Surrogate-model predictions for possibly hypothetical materials (not simulated directly).

Q: What does ML-r²SCAN give for YZnSr intermetallic (P-62m, #189)?
A: The elastic constant (C12) is 25 GPa.

Q: What does ML-r²SCAN give for Y2Nb3Sn5Ir5 intermetallic (P-1, #2)?
A: The highest polar longitudinal frequency is 264 cm-1.

Q: What does ML-r²SCAN+U shifted to the HSE06 gap give for the vanadium iron iridium oxide V4Fe2IrO14 (I-4, #82)?
A: The Abbe number is 7.6.

Task: estimate the ML-r²SCAN result for RbCrUO9N (P21/c, #14).
Answer: hole Frohlich coupling 12.4

Task: estimate the ML-r²SCAN result for the scandium tantalum carbide ScTa2C (I4/mmm, #139).
Answer: states at Fermi level 0.68 per eV per atom

Task: estimate the ML-r²SCAN+rVV10 result for BaCaLi2P2 (P-3m1).
Answer: isochoric specific heat at 298 K 0.533 J/(g K)

Q: What does ML-r²SCAN give for the tantalum manganese aluminum carbide Ta2Mn4Al3C3 (C2/c, #15)?
A: The daylight through a 10 nm film is 24.3 %.

Task: estimate the ML-r²SCAN result for CoNi2Al2 intermetallic (I4/mmm, #139).
Answer: resistivity times mean free path along worst axis 15.2 ×10⁻¹⁶ Ω m²

Q: What does ML-r²SCAN+rVV10 give for Ca4Sn2N (I4/mmm)?
A: The cohesive energy is 3.82 eV/atom.

Q: What does ML-r²SCAN give for SnNiIr intermetallic (Imma, #74)?
A: The reflectance (450 nm) is 50.4 %.

Q: What does ML-r²SCAN+U give for the lanthanum titanium oxide LaTiO3 (Pnma, #62) (T/K = 300)?
A: The lattice thermal conductivity is 5.0 W/(m K).

Task: estimate the ML-r²SCAN result for Er2GeSi2 (Immm, #71).
Answer: wavelength (dip in reflectance) 449 nm